Task: estimate the ML-r²SCAN, quasi-harmonic to first order result for CuZrO3 (space group R-3c).
Answer: r²SCAN orientation-averaged coefficient of linear thermal expansion at 300 K 6 ppm/°C

Q: What does ML-r²SCAN+rVV10, quasi-harmonic to first order give for Si2As7S18 (space group P4/n)?
A: The r²SCAN orientation-averaged coefficient of linear thermal expansion at 300 K is 18 ppm/°C.

Task: estimate the ML-r²SCAN, quasi-harmonic to first order result for Ir2GaIn (space group I4/mmm, No. 139).
Answer: r²SCAN orientation-averaged coefficient of linear thermal expansion at 300 K 11 ppm/°C

Task: estimate the ML-r²SCAN, quasi-harmonic to first order result for Pu2InFe2NiPd3 (space group C2, No. 5).
Answer: r²SCAN orientation-averaged coefficient of linear thermal expansion at 300 K 14 ppm/°C

Q: What does ML-r²SCAN, quasi-harmonic to first order give for Y3In5SnO14 (space group Fdd2)?
A: The r²SCAN orientation-averaged coefficient of linear thermal expansion at 300 K is 7 ppm/°C.

Task: estimate the ML-r2SCAN meta-GGA result for Gd12NbSi12MoO40 (space group P4/mmm, No. 123).
Answer: mean linear CTE at 300 K 7 ppm/°C

Q: What does ML-r²SCAN, quasi-harmonic to first order give for ScV2N3 (space group P-3m1, No. 164)?
A: The r²SCAN orientation-averaged coefficient of linear thermal expansion at 300 K is 7 ppm/°C.

Task: estimate the ML-r²SCAN, quasi-harmonic to first order result for InY2 (space group Fd-3m, No. 227).
Answer: r²SCAN orientation-averaged coefficient of linear thermal expansion at 300 K 12 ppm/°C

Task: estimate the ML-r²SCAN, quasi-harmonic to first order result for TaMnNbCr (space group Pmmm, No. 47).
Answer: r²SCAN orientation-averaged coefficient of linear thermal expansion at 300 K 6 ppm/°C

Q: What does ML-r²SCAN, quasi-harmonic to first order give for Ni2SnO4 (space group Imm2, No. 44)?
A: The r²SCAN orientation-averaged coefficient of linear thermal expansion at 300 K is 6 ppm/°C.

Task: estimate the ML-r²SCAN, quasi-harmonic to first order result for Li7Bi3Te7Pd55 (space group C2/c).
Answer: r²SCAN orientation-averaged coefficient of linear thermal expansion at 300 K 14 ppm/°C

Q: What does ML-r²SCAN, quasi-harmonic to first order give for MgZr3N4 (space group Pm-3m, No. 221)?
A: The r²SCAN orientation-averaged coefficient of linear thermal expansion at 300 K is 7 ppm/°C.

Task: estimate the ML-r²SCAN, quasi-harmonic to first order result for Cs2KErF6 (space group Fm-3m, No. 225).
Answer: r²SCAN orientation-averaged coefficient of linear thermal expansion at 300 K 26 ppm/°C

Task: estimate the ML-r²SCAN, quasi-harmonic to first order result for La2InSi (space group Amm2).
Answer: r²SCAN orientation-averaged coefficient of linear thermal expansion at 300 K 11 ppm/°C

Task: estimate the ML-r²SCAN+rVV10 result for Ga7InSb8 (space group F-43m).
Answer: mean linear CTE at 300 K 7 ppm/°C

Q: What does ML-r²SCAN, quasi-harmonic to first order give for Rh5Sn (space group C2/m)?
A: The r²SCAN orientation-averaged coefficient of linear thermal expansion at 300 K is 10 ppm/°C.

Q: What does ML-r²SCAN, quasi-harmonic to first order give for Pt3Si13 (space group Amm2, No. 38)?
A: The r²SCAN orientation-averaged coefficient of linear thermal expansion at 300 K is 5 ppm/°C.

Task: estimate the ML-r2SCAN meta-GGA result for Rh2Ge (space group Pnma, No. 62).
Answer: mean linear CTE at 300 K 10 ppm/°C

Q: What does ML-r²SCAN+rVV10, quasi-harmonic to first order give for SbAs (space group R3m, No. 160)?
A: The r²SCAN orientation-averaged coefficient of linear thermal expansion at 300 K is 11 ppm/°C.

Q: What does ML-r²SCAN, quasi-harmonic to first order give for AcSiBO5 (space group P3_121, No. 152)?
A: The r²SCAN orientation-averaged coefficient of linear thermal expansion at 300 K is 5 ppm/°C.

Task: estimate the ML-r²SCAN, quasi-harmonic to first order result for Cd3BeO4 (space group I-42m, No. 121).
Answer: r²SCAN orientation-averaged coefficient of linear thermal expansion at 300 K 5 ppm/°C

Q: What does ML-r²SCAN, quasi-harmonic to first order give for D011 NiAl3?
A: The r²SCAN orientation-averaged coefficient of linear thermal expansion at 300 K is 11 ppm/°C.

Task: estimate the ML-r2SCAN meta-GGA result for PtSb (space group P63/mmc).
Answer: mean linear CTE at 300 K 12 ppm/°C

Q: What does ML-r2SCAN meta-GGA give for Ti3Nb3N (space group Fd-3m, No. 227)?
A: The mean linear CTE at 300 K is 7 ppm/°C.

Q: What does ML-r2SCAN meta-GGA give for La2AgCuO2Se2 (space group P-6m2, No. 187)?
A: The mean linear CTE at 300 K is 15 ppm/°C.

Q: What does ML-r²SCAN, quasi-harmonic to first order give for ZrAl4C4 (space group P-3m1)?
A: The r²SCAN orientation-averaged coefficient of linear thermal expansion at 300 K is 6 ppm/°C.

Task: estimate the ML-r²SCAN, quasi-harmonic to first order result for Sr7Sc6Ni8Pt8 (space group Fd-3m, No. 227).
Answer: r²SCAN orientation-averaged coefficient of linear thermal expansion at 300 K 13 ppm/°C

Task: estimate the ML-r²SCAN, quasi-harmonic to first order result for Zn3VN3 (space group Cmcm, No. 63).
Answer: r²SCAN orientation-averaged coefficient of linear thermal expansion at 300 K 10 ppm/°C

Q: What does ML-r2SCAN meta-GGA give for Ta3Ge (space group Pm-3n, No. 223)?
A: The mean linear CTE at 300 K is 8 ppm/°C.

Q: What does ML-r²SCAN+rVV10, quasi-harmonic to first order give for Ba3Zr2Zn3NiAs8 (space group Cm)?
A: The r²SCAN orientation-averaged coefficient of linear thermal expansion at 300 K is 13 ppm/°C.

Q: What does ML-r²SCAN+U give for Sr5Nb2V3O13 (space group Amm2, No. 38)?
A: The mean linear CTE at 300 K is 9 ppm/°C.